Estimates, from a fitted model

# ML-estimated P-wave velocity [km/s]; ML-estimated energy of formation [eV per atom]; ML-estimated highest phonon frequency [cm⁻¹]
Cs6In2Cu3Ni6P10 = 3.86 -0.50 393
Na2TaGe4 = 3.76 -0.19 299
La0.95Bi0.05Co1.9As2 = 4.67 -0.78 265
F = 2.49 -0.22 1108
Fe3Se = 4.50 -0.09 307
SiTe (R3m) = 3.62 -0.17 326
NaLi4GeAs3 = 4.39 -0.60 403
LuCo0.5Ni0.5Sb = 4.30 -0.79 214
Ni0.85Co0.15 = 6.0 -0.03 300
KSbCo = 3.28 -0.24 268
Nb2C = 6.9 -0.60 642
Ba9NaMnSb7 = 3.20 -1.09 184
Yb2OsGeP2 (R3m) = 4.29 -1.00 363
Tb5Sb3 = 3.92 -1.14 175
Na2Sm2V3O10 (I4/mmm) = 6.6 -2.92 793
KSbO2 = 3.46 -1.68 627
Si0.81Ge0.19B3 = 11.0 -0.10 1028
Tb2EuO4 = 5.1 -3.70 544
Ni0.01Pd0.99 = 4.56 -0.01 218
LiTa3Mo6Pb = 4.97 -0.04 393
Ba0.9Sr0.1O = 4.53 -2.87 270
EuCoTeO = 3.63 -1.67 461
Al0.3Ga1.7 = 4.19 -0.04 282
Ag3SbSe4 (I-42m) = 3.08 -0.15 229
Na0.91Ca0.09Al2.33Si1.67O8 = 7.7 -3.24 1119
Pb0.35Sr0.65RuO3 = 5.9 -1.75 671
Ti2AlC0.09N0.91 = 8.7 -1.17 608
YSbMg = 4.70 -0.82 253
Ge0.97Bi0.03Te = 3.26 -0.21 139
Mo0.9Ta0.1 (Im-3m) = 6.1 -0.08 275
MgTi2Ni0.1C0.9 = 7.6 -0.52 630